Q: What does ML-r²SCAN give for the Y3Ge5/BAs(110) contact?
A: The specific interface energy γi is 0.11 J m-2.

Q: What does ML-r2SCAN+rVV10 with HSE06 band edges give for the orthorhombic Pd2B(101)/rhombohedral ZnSnF6(01-12) interface (remark: this method failed a lab check)?
A: The φBn is 0.45 eV.

Task: estimate the ML-r2SCAN+rVV10 result for Ag2MnSSe3 in Pmn21.
Answer: bulk modulus B0 54 GPa

Q: What does ML-r²SCAN give for Zr2GeO2 in I4/mmm?
A: The formation enthalpy is -2.39 eV per atom.

Task: estimate the ML-r²SCAN result for non-crystalline Ti0.44La0.3Nb0.26O1.98 (remark: a learned potential made the glass).
Answer: DC dielectric constant 26.1

Task: estimate the ML-r²SCAN result for the (011) surface of Rb3Li2I5 in Pnma.
Answer: surface energy 0.15 J m-2

Q: What does ML-r²SCAN give for K2NaO8 in P-1?
A: The mh is 5.1 m0.

Task: estimate the ML-HSE result for NbO5Ta in P2/c.
Answer: formation enthalpy -2.85 eV per atom

Task: estimate the ML-r²SCAN result for Ge3Mo3Nb16Ru7 in Cm.
Answer: resistivity ρ at 300 K 59 μΩ·cm

Task: estimate the ML-r2SCAN+rVV10 result for K4Hf2Cu2Te2S5 in I-42m (at 300 K).
Answer: isotopically pure κph 0.73 W/m-K

Q: What does ML-r2SCAN+rVV10 give for F12Sn2Zn in P-1 (remark: without LO-TO splitting)?
A: The highest-frequency Γ mode without LO–TO splitting is 683 cm^-1.

Task: estimate the ML-r2SCAN+rVV10 with HSE06 band edges result for the hexagonal Mg(0001)/orthorhombic BaI2(100) interface (remark: this method failed a lab check).
Answer: φBn 1.04 eV